Machine-learned estimates follow: all values approximate what the named method would give, and none is a calculation or measurement. Some random noise has been added.

For TaN-terminated ε-TaN-structured TaN(11-21) covered first with an amount of Al equivalent to 0.44 ML and then with Sb(0001) (remark: not checked against measurements), the ML-predicted r2SCAN meta-GGA relaxed work of separation is 0.7 J/m^2.
Here the separation energy per unit area (after relaxation, impurity kept on the side that minimizes the energy) for the Ir(001)/Ni2Si(210) boundary decorated with H impurities at 1.4e15 cm⁻² (remark: this method has passed no lab check, and failed one on pairs that react) is given by ML-predicted r²SCAN+rVV10 as about 2.53 J/m^2.
ML-predicted r²SCAN+rVV10 puts the work of separation for Ta(110) bonded to YAlO3(100) with H at 3.9 atoms per nm² in between (remark: this method failed a lab check: a work of adhesion's change between two substrates) at about 1.8 J/m^2.
If you need the work of separation (relaxed separated slabs minus the joined interface, per unit area, with the impurity on its preferred side) for the Nb(110)/SnO2(100) junction incorporating F impurities at 4.4e14 cm⁻² (remark: this method failed a lab check: a work of adhesion's change between two substrates), ML-predicted r²SCAN+rVV10 gives 3.5 J/m^2.
